Output of a DFT surrogate for materials that may not exist:

[ML-r2SCAN] Ta4Ru5Sb5 (space group I-4): shear modulus = 58 GPa
[ML-r2SCAN+U+rVV10] Mn6V6O13F11 (space group C2/m): shear modulus = 52 GPa
[ML-r2SCAN] Sr2Rh2Sn (space group C2/c): shear modulus = 28.2 GPa
[ML-PBEsol] Sr2Zr5O9 (space group P4/mmm): shear modulus = 89 GPa
[ML-r2SCAN] Sr2CaNi6Pt6Rh3 (space group R3): shear modulus = 65 GPa
[ML-r2SCAN+rVV10] CuZrTaS5 (space group Cmc21): shear modulus = 24.4 GPa
[ML-r2SCAN] LaSr5Ni2 (space group Immm): shear modulus = 10.1 GPa
[ML-r2SCAN+rVV10] CuAuTe2Se2 (space group P2/c): shear modulus = 22.8 GPa
[ML-r2SCAN] Sr2CrNi13Sb2P4 (space group I4/mmm): shear modulus = 52 GPa
[ML-r2SCAN] La6O5N (space group P2/m): shear modulus = 66 GPa
[ML-r2SCAN+rVV10] AuLi5Te8 (space group R-3m): shear modulus = 10.6 GPa
[ML-r2SCAN+rVV10] Ge16H12Mn3F2O16 (space group P-1): shear modulus = 11.4 GPa